Surrogate-model predictions for materials that may not exist (not simulated directly):

ML-DFT (r2SCAN) run on ScHf3Pt2 in Pmc21 finished: plasma frequency = 2.54 eV